Estimates for ideal, clean interfaces

formula	theory	remark	result
P6_3/mmc Ru(10-11) deposited on I4/mcm Nb5Si3(100)	ML-predicted r²SCAN+rVV10	-	ideal work of separation (W_sep) 5.09 J m⁻²
LiTaO3(10−10) with a Ga(010) overlayer	ML-predicted r²SCAN+rVV10	this method failed a lab check: a work of adhesion's change between two substrates	separation work 0.74 J m⁻²
F-43m GaAs(100) on R-3m NaInS2(10-14)	ML-predicted r²SCAN+rVV10	-	ideal work of separation (W_sep) 0.71 J m⁻²
Fm-3m TaC(100) on P21 HfZrO4(001) [ferroelectric hafnia (100)]	ML-predicted r²SCAN+rVV10	this method failed a lab check: work of separation	ideal work of separation (W_sep) 2.06 J m⁻²